Machine-learning estimates for materials that may not exist (not simulated directly)

compound; space group; system; method; remark; result
zinc tin phosphide; P-4m2; temp. 300 K; ML-r2SCAN; -; monoisotopic lattice thermal conductivity 58 W/(m·K)
Ta2VW2S8; P63/mmc; neutral Va(Ta) center, Ta-rich growth conditions; ML-r2SCAN+rVV10; -; E_f 5.03 eV
hexagonal neodymium hydroxide; -; O(i) center; ML-r2SCAN with HSE06 band edges; "further charges may be stable; 4f levels left out"; charge-state transition level (0/+) referenced to the VBM 0.84 eV
Rb3Na2TlIn2I8; P4bm; -; ML-r2SCAN+rVV10; -; predicted electronic band gap 2.05 eV
amorphous Ta53Si36Al11 oxynitride with 35% N; -; -; an ML model of a learned potential; -; mass density ρ_m 5.61 g/cm3
YTeBr; Pmmn; -; ML-r2SCAN+D4; -; bulk modulus 19.7 GPa
Sc7Te4As3; C2/m; -; ML-r2SCAN; -; bulk modulus 72 GPa
LaNi3 on SiGe(110); -; -; ML-r2SCAN with HSE06 band edges; this method failed a lab check; n-type SBH 0.66 eV